# Output of a DFT surrogate for real and hypothetical materials

At the ML-r²SCAN+rVV10 level, Al-B-Ca-Na-O glass (cation ratio Al:B:Ca:Na = 45:34:14:7) (remark: a learned potential made the glass) shows a formation energy of -3.0 eV atom⁻¹.
At the ML-r²SCAN+rVV10 level, B-Ge-Mg-O glass (cation ratio B:Ge:Mg = 50:26:24) (remark: a learned potential made the glass) shows a formation energy of -2.4 eV atom⁻¹.
At the ML-r²SCAN+rVV10 level, La21.4Ta14.9O52.9N10.8 glass (remark: a learned potential made the glass) shows a formation energy of -3.2 eV atom⁻¹.
At the ML-r²SCAN+rVV10 level, IGTO glass (In:Ga:Sn = 65:17:18) (remark: a learned potential made the glass) shows a formation energy of -1.8 eV atom⁻¹.
According to ML-r²SCAN+rVV10, Hf-Al-Sn-O glass (cation ratio Hf:Al:Sn = 47:29:24) (remark: a learned potential made the glass) has a formation energy of -3.1 eV atom⁻¹.
According to ML-r²SCAN+rVV10, Si26.8Al13.8O29.1N30.3 glass (remark: a learned potential made the glass) has a formation energy of -2.0 eV atom⁻¹.
According to ML-r²SCAN+rVV10, Al-Hf-Mg-Sr-O glass (cation ratio Al:Hf:Mg:Sr = 43:23:18:16) (remark: a learned potential made the glass) has a formation energy of -3.3 eV atom⁻¹.
According to ML-r²SCAN+rVV10, amorphous Ga13Te56S31 (remark: a learned potential made the glass) has a formation energy of -0.1 eV atom⁻¹.
At the ML-r²SCAN+rVV10 level, amorphous Ge16In70Te14 (remark: a learned potential made the glass) shows a formation energy of 0.0 eV atom⁻¹.
At the ML-r²SCAN+rVV10 level, non-crystalline lanthanum-iron (69 at.% La and 31 at.% Fe, ρ = 2.289 g/cm³) (remark: a learned potential made the glass) shows a formation energy of 0.3 eV atom⁻¹.
At the ML-r²SCAN+rVV10 level, La-P-Zr-O glass (cation ratio La:P:Zr = 69:27:4) (remark: a learned potential made the glass) shows a formation energy of -3.5 eV atom⁻¹.
According to ML-r²SCAN+rVV10, IGTO glass (Sn:Ga:In = 53:40:7) (remark: a learned potential made the glass) has a formation energy of -1.8 eV atom⁻¹.
According to ML-r²SCAN+rVV10, amorphous Sn43In28W15Zn14 oxide (remark: a learned potential made the glass) has a formation energy of -1.8 eV atom⁻¹.
According to ML-r²SCAN+rVV10, Mg-Sn-O glass (cation ratio Mg:Sn = 53:47) (remark: a learned potential made the glass) has a formation energy of -2.3 eV atom⁻¹.
At the ML-r²SCAN+rVV10 level, amorphous Sn82Si18 oxide (remark: a learned potential made the glass) shows a formation energy of -1.9 eV atom⁻¹.
According to ML-r²SCAN+rVV10, amorphous Nb72La28 oxide (remark: a learned potential made the glass) has a formation energy of -3.1 eV atom⁻¹.
According to ML-r²SCAN+rVV10, indium-tellurium-selenium glass (13 at.% In, 34 at.% Te and 53 at.% Se) (remark: a learned potential made the glass) has a formation energy of -0.1 eV atom⁻¹.
According to ML-r²SCAN+rVV10, copper-antimony-selenium glass (5 at.% Cu, 22 at.% Sb and 73 at.% Se) (remark: a learned potential made the glass) has a formation energy of -0.1 eV atom⁻¹.
According to ML-r²SCAN+rVV10, Nb-Hf-O glass (cation ratio Nb:Hf = 62:38) (remark: a learned potential made the glass) has a formation energy of -3.2 eV atom⁻¹.
At the ML-r²SCAN+rVV10 level, tin-germanium-tellurium-selenium glass (33 at.% Sn, 34 at.% Ge, 13 at.% Te and 20 at.% Se) (remark: a learned potential made the glass) shows a formation energy of 0.0 eV atom⁻¹.
According to ML-DFT-r2SCAN, non-crystalline tungsten-tantalum-boron (51 at.% W, 27 at.% Ta and 22 at.% B) (remark: a learned potential made the glass) has a formation energy of 0.1 eV atom⁻¹.
According to ML-r²SCAN+rVV10, amorphous Fe87Li13 oxide (remark: a learned potential made the glass) has a formation energy of -2.0 eV atom⁻¹.
According to ML-r²SCAN+rVV10, Si:H glass (52 at.% H, ρ = 2.156 g/cm³) (remark: a learned potential made the glass) has a formation energy of 0.2 eV atom⁻¹.
At the ML-r²SCAN+rVV10 level, gallium-antimony-tellurium glass (60 at.% Ga, 25 at.% Sb and 15 at.% Te) (remark: a learned potential made the glass) shows a formation energy of 0.0 eV atom⁻¹.